amorphous Lu<sub>2</sub>Sr<sub>2</sub>O<sub>5</sub> on GaN; ML-r2SCAN with hybrid band edges (remark: a learned potential made the glass; this method failed a lab check); CBO (Lu<sub>2</sub>Sr<sub>2</sub>O<sub>5</sub> relative to GaN) 1.37 eV
Ca3Te2S (P63/mmc), (10-12) surface; ML-r2SCAN+rVV10; surface energy 0.73 J/m2